Machine-learning estimates, not calculations

Compound  Case  Functional  Remark  Transition level below conduction band (0/-1) [eV]
baddeleyite (ZrO2)  Ga on Zr's site next to interstitial O  ML-estimated HSE06  shallow levels aren't counted  3.75